Within ML-r2SCAN meta-GGA, orthorhombic ScBiSb (space group Fmmm) is found to have a crystallographic density D$_{x}$ of 8.03 g cm⁻³.

Within ML-r2SCAN+rVV10, tetragonal SnLa$_{2}$Sb$_{2}$S$_{3}$ (space group P4/nmm) is found to have a crystallographic density D$_{x}$ of 5.86 g cm⁻³.

monoclinic BaMnSi$_{2}$S$_{6}$ (space group C2/c) was studied in ML-optB86b-vdW, where its crystallographic density D$_{x}$ equals 3.23 g cm⁻³.

Within ML-r2SCAN meta-GGA, BaAlGe5O2N7 (space group P1) is found to have a crystallographic density D$_{x}$ of 5.05 g cm⁻³.

Within ML-r2SCAN meta-GGA, rhombohedral SrBe$_{4}$GeN$_{4}$ (space group R-3m) is found to have a crystallographic density D$_{x}$ of 4.23 g cm⁻³.

Mn7VCr12Fe4O32 (space group P21/m) was studied in ML-r2SCAN+U, where its crystallographic density D$_{x}$ equals 5.06 g cm⁻³.

orthorhombic TiO$_{5}$ (space group Cmcm) was studied in ML-r2SCAN+D4, where its crystallographic density D$_{x}$ equals 2.78 g cm⁻³.

Within ML-r2SCAN meta-GGA, tetragonal Ba$_{2}$MnPt$_{4}$P$_{3}$ (space group P-4m2) is found to have a crystallographic density D$_{x}$ of 10.3 g cm⁻³.

monoclinic BaB$_{3}$C$_{2}$N (space group C2) was studied in ML-r2SCAN meta-GGA, where its crystallographic density D$_{x}$ equals 3.64 g cm⁻³.

Within ML-r2SCAN meta-GGA, orthorhombic LaTb$_{2}$Ag$_{2}$Sn$_{2}$ (space group Pmma) is found to have a crystallographic density D$_{x}$ of 8.37 g cm⁻³.

tetragonal Mg$_{4}$CuAg$_{3}$ (space group P4/mmm) was studied in ML-r2SCAN meta-GGA, where its crystallographic density D$_{x}$ equals 5.82 g cm⁻³.

Within ML-r2SCAN0, rhombohedral Rb$_{3}$Y$_{3}$PuO$_{8}$ (space group R-3m) is found to have a crystallographic density D$_{x}$ of 5.47 g cm⁻³.